| Compound | Symmetry | Method | Volume per atom [Å³ per atom] |
|---|---|---|---|
| CaMgOTe | P63mc, no. 186 | ML-DFT (r2SCAN) | 21.5 |
| Y6C2Bi3 | I4/mmm, no. 139 | ML-DFT (r2SCAN) | 26.3 |
| FrZn4Sb3 | P4/mmm, no. 123 | ML-DFT (r2SCAN) | 28.2 |
| ZnGaFe2Ir2Ru2 | P4/nmm, no. 129 | ML-DFT (r2SCAN) | 13.4 |
| La4ZrAsSe2 | P2/m, no. 10 | ML-r2SCAN+rVV10 | 28.9 |
| Sc4ThN3 | R-3m, no. 166 | ML-r2SCAN+rVV10 | 16.0 |
| Ag2TiO3 | Cmc21, no. 36 | ML-HSEsol | 14.3 |
| SrDyAgTe3 | C2/m, no. 12 | ML-r2SCAN+rVV10 | 31.1 |
| Si4TeSe7 | P2 | ML-DFT (r2SCAN) | 28.5 |
| CuMgIn2Sc2O8 | Pm, no. 6 | ML-DFT (r2SCAN) | 12.1 |
| HfMo2Al4 | C2/m, no. 12 | ML-DFT (r2SCAN) | 16.2 |
| VNCl | P4/mmm | ML-DFT (r2SCAN) | 15.6 |